Estimated by a model fitted to DFT

| Compound | Symmetry | Case | Theory | Result |
|---|---|---|---|---|
| zinc-blende GaAs | - | Y atom at an interstitial site in charge state +3 | ML-estimated r2SCAN | migration barrier 1.55 eV |
| BAs | - | Au in interstitial configuration [+1], zinc-blende | ML-predicted r2SCAN | migration barrier 1.17 eV |
| rock-salt ZrN | - | La_Zr-V_Zr pair | ML-r2SCAN | hopping barrier for long-range diffusion 4.15 eV |
| BN | - | Sr_B + V_B complex carrying total charge -4, zinc-blende | ML-estimated r2SCAN | energy barrier for diffusion (excluding formation) 3.64 eV |
| Ag | Fm-3m | vacancy-mediated lanthanum diffusion, fcc, on Ag's site, paired with a vacancy of Ag | ML-r2SCAN | migration barrier 0.96 eV |
| SiC | F-43m | As(C) diffusing via V(C) in charge state +3, 3C | estimated HSE06 | migration energy 5.99 eV |
| rock-salt TaC | - | vacancy-assisted Si on C sites (with V_C) | ML-predicted r2SCAN | diffusion barrier 4.03 eV |
| HfSiO4 | I41/amd | vanadium migration by the interstitial mechanism, zircon-type, charge +5 | surrogate r2SCAN | migration barrier 1.11 eV |
| SnO2 | P42/mnm | migration of interstitial germanium, rutile, charge +4 | ML-estimated r2SCAN | migration enthalpy 0.51 eV |
| CdTe | - | interstitially diffusing Be in charge state +2, zinc-blende | surrogate r2SCAN | hopping barrier for long-range diffusion 0.61 eV |
| ZnO | - | Fe on interstitial sites in the +1 charge state, wurtzite | surrogate HSE06 | kinetic barrier to long-range diffusion 0.48 eV |
| ZrO2 | P4_2/nmc | interstitial vanadium diffusion, tetragonal, q=+2 | surrogate r2SCAN | migration barrier 2.53 eV |
| diamond | - | interstitial Pd atoms in charge state +1 | ML-predicted r2SCAN | hopping barrier for long-range diffusion 2.69 eV |
| WS2 | P63/mmc | migration of interstitial hafnium, bulk 2H, charge 0 | surrogate HSE06 | migration barrier 1.52 eV |
| Ge | - | Mn(i)(+2), diamond-cubic | surrogate r2SCAN | energy barrier for diffusion (excluding formation) 0.5 eV |
| Al2O3 | - | -2 state of Te on interstitial sites, corundum | ML-r2SCAN | migration energy 1.99 eV |